All values below are estimates from a machine-learned model of what the named method would give, not calculations or measurements. Some random noise has been added.

Property: segregation energy; system: the Ta_i defect at the interface of germanium (110) with an overlayer of zirconium monosilicide (FeB type) (remark: an idealized interface); ML-predicted DFT-r2SCAN value: about -3.39 eV.
In the ML-predicted DFT-r2SCAN description of the tin (100)/lithium fluoride (001) stack with 2.8 carbon atoms per square nanometre between the layers (remark: not checked against measurements), the work of separation is 0.0 J/m2.
[ML-predicted DFT-HSE06] The interstitial detachment energy (cost of moving the added interstitial far from the cluster, all species neutral) for α-germanium containing zirconium at an interstitial site attached to a dopant-vacancy complex of composition As4V is 1.6 eV.
For the segregation energy (negative when the best interface site is more stable than a site inside the semiconductor) for interstitial palladium placed at the a-Sc0.9Hf0.1O1.55-on-silicon (100) interface (remark: an idealized interface; a learned potential made the glass), the ML-predicted DFT-r2SCAN value is 0.11 eV.
Next is Ca on Ge's site next to interstitial Au in diamond-cubic Ge (Fd-3m), where ML-predicted DFT-HSE06 puts the binding energy (positive if they attract) (between neutral defects) at 2.81 eV.
We consider Zn on Mo's site next to interstitial Cu in 2H-MoS2 (P63/mmc), for which the ML-predicted DFT-HSE06 E_bind for neutral defects (positive = bound) is about 1.23 eV.
In ML-predicted DFT-HSE06, the total association energy (energy released when the vacancy and all dopants come together, all species neutral) associated with a monovacancy with three Te and one B substituted in its first shell in diamond cubic Si (Fd-3m, no. 227) is about 9.5 eV.
For an interstitial manganese atom where V3Pd meets germanium (110) (remark: an idealized interface), the segregation energy (best interface site versus semiconductor bulk, negative values favour pile-up) expected from ML-predicted DFT-r2SCAN is about -2.51 eV.
In the ML-predicted DFT-HSE06 description of palladium at an interstitial site bound to the GaV complex in Si, the interstitial detachment energy (cost of moving the added interstitial far from the cluster, all species neutral) is about 3.9 eV.
We consider an interface between a-Ga2O3 and silicon (100) containing one zirconium atom in an interstitial position (remark: an idealized interface; a learned potential made the glass), for which the ML-predicted DFT-r2SCAN interface segregation energy (referenced to the dopant inside the semiconductor, negative if the best interface site attracts it) is -1.6 eV.
Modelling a single nickel interstitial at the silicon (111) face beneath a layer of yttrium monotelluride (remark: an idealized interface) with ML-predicted DFT-r2SCAN, one finds that the segregation energy per atom (most stable interface position minus a position inside the semiconductor) is -1.1 eV.
The table lists the ML-predicted DFT-HSE06 association energy (positive if bound) for neutral pair from neutral constituents for interstitial Au next to interstitial Mn in bixbyite In2O3 (Ia-3) as about 1.13 eV.
The value we adopt for the ML-predicted DFT-r2SCAN best-site segregation energy (interface minus semiconductor interior) of interstitial chlorine sitting between the lead (fcc) film and the silicon (111) surface (remark: an idealized interface) is -4.6 eV.
In the case of an interface holding boron at an areal density of 12.2 nm^-2 between platinum (001) and strontium fluoride (111) (remark: this method failed a lab check: a work of adhesion's change between two substrates), the interfacial work of separation (both surfaces relaxed, impurity retained by the one that binds it more strongly) from ML-predicted r2SCAN+rVV10 is 0.6 J/m2.
The short answer is that the ML-predicted DFT-HSE06 binding energy E_b for neutral defects (positive if bound) for a titanium–lithium defect pair (Tiᵢ–Liᵢ) in ceria (CeO₂) (Fm3̄m) is 0.9 eV.
Estimated interfacial segregation energy (energy at the preferred interface site, taking the semiconductor interior as zero) for one hydrogen atom in an interstitial position at the interface of germanium (111) with an overlayer of Nb3Au2 (relaxed from COD 1510447) (remark: an idealized interface) (ML-predicted DFT-r2SCAN): -1.6 eV.
What does ML-predicted DFT-r2SCAN give for the best-site segregation energy (interface minus semiconductor interior) of an extra nitrogen atom between lattice sites where ruthenium dioxide meets silicon (110) (remark: an idealized interface)? -2.5 eV.
